ML estimates (not calculations):

## Mg<sub>3</sub>In<sub>2</sub>Te<sub>6</sub> homobilayer
ML-r2SCAN+rVV10 results
remark: this method failed a lab check
reversible work of separation per unit interface area: 0.239 J/m^2

## ScAgP<sub>2</sub>Se<sub>6</sub> homobilayer
ML-r2SCAN+rVV10 results
remark: this method failed a lab check
reversible work of separation per unit interface area: 0.253 J/m^2

## Al<sub>2</sub>Te<sub>3</sub> homobilayer
ML-r2SCAN+rVV10 results
remark: this method failed a lab check
reversible work of separation per unit interface area: 0.221 J/m^2

## TiSe<sub>2</sub> homobilayer
ML-r2SCAN+rVV10 results
remark: this method failed a lab check
reversible work of separation per unit interface area: 0.329 J/m^2